Machine-learning estimates for materials that may not exist (not simulated directly).

* In15Si8Ge8Te3As32Pd6 in Amm2: ML-r²SCAN+rVV10 estimated bandgap 0.0 eV
* CaIr₃Si₂ (calcium iridium silicide) in No. 191: ML-r²SCAN plasma frequency ω_p 5.8 eV
* K2H4TeO6 in C2/c: ML-r²SCAN+rVV10 m_h 17 m_0
* Ba0.5Pb0.5Hf0.25Ti0.75O3/KNbO3 on Sr0.5Pb0.5SnO3(001): an ML model of a dielectric-dependent hybrid + spin-orbit coupling (remark: this method failed a lab check) ΔE_c (second layer relative to the first layer) -0.4 eV
* P21/m ZrS3(001) on P63/m Si3N4(0001): ML-r²SCAN+rVV10 with HSE06 band edges ΔE_v (film relative to the substrate) -1.0 eV
* TlLaTe₂ (thallium lanthanum telluride) in No. 166: ML-r²SCAN+rVV10 effective mass of electrons 0.8 m_0
* ordered SnTe₀.₂S₀.₈ in No. 9: ML-r²SCAN+rVV10 B_0 24 GPa
* Fr₂NpCl₆ (francium neptunium chloride) in No. 225: ML-r²SCAN and r²SCAN+rVV10 ε(0) 5.6